Estimates, from a fitted model

Columns: ML-estimated volume per atom [Å³]; ML-estimated energy of formation [eV/atom]
CuSiBi: 22.0 0.09
Hf3SeSn2Ge2: 20.2 -0.73
SmPdSi3: 17.65 -0.70
SrScSi$_4$N$_7$: 11.05 -1.49
Ag$_2$NaCoC$_6$N$_6$: 17.59 0.23
cesium potassium erbium telluride (CsK$_3$Er$_2$Te$_5$): 38.9 -1.43
ScMgPd$_2$ intermetallic: 16.73 -0.82
Zn0.06Sc1.94Si2O7: 11.53 -3.51
SnGa$_3$C$_{12}$O$_{12}$Cl: 17.24 -0.89
CsH$_2$SeAsO$_3$: 18.28 -1.23
LuW: 21.0 0.11
potassium lanthanum niobium telluride (K$_3$LaNb$_2$Te$_8$): 36.1 -0.94
KMnHAs$_3$O$_{10}$: 13.51 -1.62
potassium tantalum chromium oxide (KTaCrO$_6$): 15.44 -2.33
Nd$_3$In$_4$Pt$_7$ intermetallic: 20.3 -0.86
cadmium indium gallium telluride (CdInGaTe$_4$): 32.7 -0.45
FeAg$_2$C$_5$N$_6$O: 16.95 0.18
YFeSn2O7 (P21/m): 11.82 -2.36
AlFeCu$_2$ intermetallic: 12.45 -0.13
cesium potassium terbium oxide (Cs$_2$K$_{14}$Tb$_3$O$_{14}$): 20.4 -2.04
Eu3Ga2As4: 25.7 -1.07
K3Na3Cr2F12: 14.43 -3.08
Na2MnC4O8: 12.18 -1.64
Ru0.3Co0.7Si: 11.66 -0.51